Crystal & Space group & Functional & Remark & Result \\
\hline
KAg2IrCl8 & P2/m & ML-r2SCAN+rVV10 & - & estimated band gap including spin-orbit coupling 0.01 eV \\
Ca2MgS3 & C2/m & ML-r2SCAN+rVV10 & - & Debye characteristic temperature 494 K \\
In2Sn(IO3)6 & R-3 & ML-r²SCAN & - & centroid of the phonon DOS 335 cm^-1 \\
SrSb & P-62m, hexagonal & ML-r²SCAN & - & m*_pol (electron) 0.235 m_e \\
K3Y2ScSe6 & C2/m, monoclinic & ML-r2SCAN + SOC & - & spin-splitting coefficient α for conduction electrons 0.0000 eV Å \\
amorphous Ti39Sc38Nb23 oxide & - & ML-r2SCAN+rVV10 & a learned potential made the glass & average cation coordination 5.89 \\
Cs2KWF6 & I4/mmm & ML-r2SCAN+U and HSE06 & - & highest polar LO phonon frequency 525 cm^-1 \\
NaGaI3Br & P1, triclinic & ML-r2SCAN+rVV10 shifted to the HSE06 gap & - & long-wavelength birefringence 0.062 \\